Estimates, from a fitted model

For each compound: ML-estimated band gap E_g [eV]; ML-estimated volume per atom [Å³]; ML-estimated bulk modulus [GPa]; ML-estimated melting point [K]
As1 Rb1 Se6 = 1.8, 29.5, 14, 650
Mg<sub>3</sub>Sb<sub>1.64</sub>Bi<sub>0.36</sub> = 0.44, 26.4, 41, 1231
Eu1 Ge1 K1 Te4 = 1.0, 35.5, 18, 952
Ba1 Cd1 In6 S13 Si1 = 2.5, 23.9, 46, 1310
rubidium cesium silver sulfide (Rb<sub>0.8</sub>Cs<sub>0.2</sub>Ag<sub>5</sub>S<sub>3</sub>) = 1.2, 22.6, 41, 1049
Ag2 Al2 O1 Se3 = 2.5, 21.1, 57, 1221
LiCo0.9Fe0.1B14 = 1.4, 7.65, 190, 2045
CuSb<sub>0.32</sub>Bi<sub>0.68</sub>S<sub>2</sub> (Pnma, #62) = 1.0, 21.5, 51, 889
In<sub>0.94</sub>Ag<sub>0.06</sub>OCl = 3.7, 18.59, 49, 1229
Lu<sub>1.99</sub>Zn<sub>0.01</sub>SO<sub>2</sub> = 4.7, 15.47, 130, 2409
thulium palladium oxide (Tm<sub>2</sub>Pd<sub>2</sub>O<sub>7</sub>) = 1.5, 11.44, 210, 1900
CuInS<sub>0.24</sub>Se<sub>1.76</sub> = 1.0, 23.8, 58, 1177
O8 Sr1 Ta2 Zr1 = 4.3, 12.95, 130, 2144
tin indium selenide (Sn<sub>2</sub>In<sub>2</sub>Se<sub>5</sub>) = 1.2, 26.6, 35, 968
F6 Fe5 Te2 (C2/m, #12) = 2.5, 15.91, 52, 1123
Zn<sub>1.75</sub>Pb<sub>0.25</sub>P<sub>2</sub>O<sub>7</sub> = 5.3, 11.96, 80, 1169
Nd2 O12 Te3 = 3.4, 13.37, 120, 1554
calcium cadmium zinc phosphide (Ca<sub>2</sub>Cd<sub>0.8</sub>Zn<sub>0.2</sub>P<sub>2</sub>) = 1.9, 23.5, 55, 1507
Ge<sub>0.3</sub>Si<sub>0.7</sub>O<sub>2</sub> = 7.3, 12.79, 43, 1377
InSb<sub>1.6</sub>Ce<sub>0.4</sub>S<sub>4</sub>Cl = 1.7, 24.2, 36, 965
As1 Fe10 I1 Li2 O17 = 1.7, 11.73, 130, 1436
As1 Cs1 Se3 Zn1 = 1.9, 30.7, 17, 867
barium copper selenide (BaCuSe<sub>2</sub>) = 1.1, 25.6, 44, 1261
GaP<sub>0.25</sub>Sb<sub>0.75</sub> = 0.9, 26.2, 65, 1049
lutetium indium gallium sulfide (LuIn<sub>2.55</sub>Ga<sub>0.45</sub>S<sub>6</sub>) = 2.1, 22.4, 64, 1363
bismuth lanthanum fluoride (Bi<sub>0.04</sub>La<sub>0.96</sub>F<sub>3</sub>) = 7.6, 13.86, 100, 1556
SmMn<sub>0.05</sub>Zn<sub>0.95</sub>AsO = 1.6, 17.82, 90, 1787
holmium zirconium nickel antimonide (Ho<sub>0.9</sub>Zr<sub>0.1</sub>Ni<sub>0.92</sub>Sb) = 0.30, 20.7, 100, 1801
strontium calcium molybdenum oxide (Sr<sub>0.7</sub>Ca<sub>0.3</sub>MoO<sub>4</sub>) = 4.3, 14.05, 72, 1678
Ag2 Ca1 Ge1 S4 = 1.9, 21.7, 48, 1147
Li3PrP2O8 (P21/m) = 7.5, 11.21, 80, 1376
MgTiO<sub>2.88</sub>Te<sub>0.12</sub> = 3.0, 10.91, 150, 1776